ML estimates for known or invented materials:

With ML-r2SCAN+rVV10 with HSE06 band edges, we obtain for the Mg (101̄0)/1L-MoSSe (S side down) junction (remark: this method failed a lab check) an electron barrier of 0.27 eV. With ML-r2SCAN+rVV10 with HSE06 band edges, we obtain for a film of Pb (001) on Ca-terminated orthorhombic perovskite-type CaSnO₃ (010) an electron barrier of 0.77 eV. With ML-HSE, we obtain for a Mg₂WO₅(110) slab (Cmcm, No. 63) (from the bulk band edges) an ionization energy of 7.71 eV. With ML-r2SCAN+rVV10, we obtain for Li₂Pb₃NpSe₆ (C2/m, No. 12) a formation energy of -1.08 eV per atom. Calculations on CoCuIn4 (P4/mmm) with ML-r²SCAN yield an estimated band gap of 0.00 eV. With ML-r2SCAN on a learned potential's paths, we obtain for lead diffusing interstitially in PbCu₂O₃ (Pmmn, No. 59) (ion charge: 1, path: the easiest) a migration barrier of 0.40 eV. With ML-HSE06+SOC, we obtain for the MgSe₀.₂₅Te₀.₇₅/CdS₀.₃₁₂₅Te₀.₆₈₇₅ interface grown on CdTe(001) (remark: this method failed a lab check) an electron barrier from the first layer into the second of -1.13 eV. Calculations on Au3Pd on amorphous ZrO2 with ML-r²SCAN (remark: a learned potential made the glass) yield a unrelaxed work of separation of 0.61 J/m².